Machine-learning estimates, not calculations

We ran estimated r²SCAN+rVV10 on Ir(111) on NaTaO3(001) (orthorhombic perovskite structure) (remark: this method failed a lab check: a work of adhesion's change between two substrates) and found that its ideal work of separation is 1.03 J m-2. When Li(110)/Sr-terminated SrZrO3(101) is calculated with estimated r²SCAN+rVV10 (remark: this method failed a lab check: a work of adhesion's change between two substrates), the ideal work of separation is 0.9 J m-2. When AgBr(110) with a tetragonal GeO2(110) overlayer is calculated with estimated r²SCAN+rVV10, the ideal work of separation is 0.52 J m-2. When Cu(111) with a NbRh3(110) overlayer is calculated with estimated r²SCAN+rVV10, the ideal work of separation is 3.59 J m-2. When Sr2ZnN2(001) with a Sc3InN(100) overlayer is calculated with estimated r²SCAN+rVV10 (remark: this method failed a lab check: work of separation), the ideal work of separation is 1.35 J m-2. When CuBr(110) with a Sr2ZnN2(001) overlayer is calculated with estimated r²SCAN+rVV10, the ideal work of separation is 0.88 J m-2. When RbHoSe2(0001) with a SiC(100) [F-43m] overlayer is calculated with estimated r²SCAN+rVV10, the ideal work of separation is 0.34 J m-2. We ran estimated r²SCAN+rVV10 on TaSb2(10-1) with an As(0001) overlayer and found that its ideal work of separation is 0.44 J m-2.